Estimates, from a fitted model

Columns: ML-estimated atomic volume [Å^3]; ML-estimated volume modulus [gigapascals]
K2LiCuF6, 12.9 47
Rb9Al3BHO11, 18.0 41
La2MgPbO6, 13.4 130
Ca2Si3Au2 (space group C2/m, monoclinic), 20 90
Mn2I3Ge (space group P6_3/mmc, hexagonal), 31 19
K2TeH6SO10, 11.8 28
Ba3SO5, 17.9 65
Na2H2SeO5, 12.4 29
Rb2HgGe3Te8, 35 16
Sm9Sb5S5, 27 67
SrCa3Mg2Te2O12, 12.1 140
RbAsSe3, 31 14
Li3.82Ga1.18TeO6, 10.3 77
Cs2CoV2O6Br2, 21 26
K2In2SiS6, 26 22
Co3H8N6P2O10, 9.9 38
Sm4V5Si4O22, 11.4 160
RbGaCoP2HO9, 12.7 57
Sr4P3, 28 46
RbH2(BrO3)3, 14.9 18
YIr3B, 14.6 230
K3EuGe6O15, 14.9 69
CuZr3C3S3BrN3, 18.6 42
K2NiSb2O5, 17.6 36